Task: estimate the ML-r²SCAN+rVV10 result for Ta-terminated Ta2N (10−11) (ε-Fe2N type) with a Sn (100) overlayer (remark: this method failed a lab check).
Answer: interfacial work of separation 3.3 J/m^2